Si0.72La0.28O1.33N0.353 glass
functional: ML-r²SCAN
remark: a learned potential made the glass
estimated band gap including tail states: 3.5 eV